Surrogate-model predictions

Formula; Theory; Remark; Work of separation [J/m^2]
cubic PdCu3(100) on top of cubic ZnGa2O4(100); estimated r2SCAN+rVV10; this method failed a lab check: work of separation; 1.9
cubic ZrRu(110) on top of orthorhombic TiSi(110); estimated r2SCAN+rVV10; -; 3.3